Machine-learning estimates for real and hypothetical materials:

## BiPS4 (space group Ibca), Sn on Bi's site
ML-r2SCAN+rVV10 with HSE06 band edges results
remark: further charges may be stable
(0/-) acceptor level below the conduction band: 1.23 eV

## CuZn2AlTe4 (space group I-42m), Ni on Zn's site
ML-DD-RSH-CAM results
remark: further charges may be stable
(0/-) acceptor level below the conduction band: 1.30 eV